Estimates for ideal, clean interfaces

{"formula": "Ta₂Si(211) (I4/mcm)/Pt(100) (Fm3̄m) junction", "xc": "ML-predicted r²SCAN+rVV10", "work of interfacial separation [J/m^2]": 5.63}
{"formula": "Nb(110) on MgO(110) (rock salt structure)", "xc": "ML-predicted r²SCAN+rVV10", "remark": "this method failed a lab check: a work of adhesion's change between two substrates", "work of separation (WoS) [J/m^2]": 2.1}
{"formula": "R-3m KTbS2(0001) on F-43m BeTe(111)A", "xc": "ML-predicted r²SCAN+rVV10", "work of interfacial separation [J/m^2]": 0.32}
{"formula": "AlF₃(011̄2) (R3̄c)/CaMgC₂O₆(101̄4) (R3̄) junction", "xc": "ML-predicted r²SCAN+rVV10", "work of interfacial separation [J/m^2]": 0.81}